Machine-learning estimates for known or invented materials (not first-principles results)

tetragonal MnClF (space group #99), evaluated at temperature T = 300 K by ML-DFT-r2SCAN → lattice thermal diffusivity 1.79 mm²/s
Y5Mg2Ni2Pd (space group P4/mbm) by ML-DFT-r2SCAN → width of hyperbolic range 0.000 eV